Neither calculated nor measured, every value below is a machine-learned model's estimate of what the named method would find. Some random noise has been added.

Density functional theory with surrogate r2SCAN puts the relaxed separation work for an overlayer of Au(001) on Hf-ended orthorhombic perovskite-type SrHfO3(101) with O at a coverage of 1/2 ML at the buried interface (remark: not checked against measurements) at 0.9 J/m².
Here the relaxed work of adhesion for Pt(111) bonded to lithium niobate-type LiNbO3(11-20) with an amount of Cr equivalent to 1/2 ML in between (remark: not checked against measurements) is given by surrogate r2SCAN as about 1.8 J/m2.
The surrogate r2SCAN prediction for the work of separation (relaxed separated slabs minus the joined interface, per unit area, with the impurity on its preferred side) of the Au(111)-on-Mo-ended MoB2(0001) (rhombohedral MoB2 structure) interface carrying Ti at 10.9 atoms per nm² (remark: not checked against measurements) is 4.1 J/m².
With the surrogate r2SCAN functional, the work of separation (relaxed, with the impurity staying on whichever surface gives the lower energy) for an overlayer of Bi(0001) on V-ended V2AlC(0001) (211 MAX structure) with C impurities at 9.6e14 cm⁻² at the buried interface (remark: not checked against measurements) works out to 0.2 J/m2.
The surrogate r2SCAN interfacial work of separation (both surfaces relaxed, impurity retained by the one that binds it more strongly) for the Cd(0001)/TiO2-ended cubic perovskite-type BaTiO3(001) interface after the addition of 1.08 ML of O (remark: not checked against measurements) is about 0.60 J/m².
